Estimates, from a fitted model

For each compound: ML-estimated fundamental band gap [eV]; ML-estimated thermal conductivity [W/(cm K)]
Gd1.8Tm0.2O3, 5.47, 0.0418
Cs6Be8O11, 5.28, 0.0215
CdAg2SnSe4, 1.05, 0.0080
ZnIn2Se0.12S3.88, 2.60, 0.0304
Sm2MnCo0.4Ni0.6O6, 1.42, 0.0235
Cu1.8Cd0.2Ir3O8, 0.49, 0.058
Ba4CeCd5As3P4, 0.79, 0.0119
CeLa0.97Nd0.03Se3, 1.09, 0.0083
Cu0.65Al0.615Sn0.3187Ge0.0562S2, 1.75, 0.0142
indium(II) oxide, 1.75, 0.212
CdTbS2Cl (space group Pnma), 2.65, 0.0121
Na3Co2Ga3O13, 1.93, 0.0315
KInSn2S4.2Te1.8, 1.97, 0.0087
NaInGe3Se8, 2.22, 0.0070
B0.05Na0.95InS2, 2.69, 0.0152
Sr2Cd2Ga2Ge2Se11, 2.33, 0.0064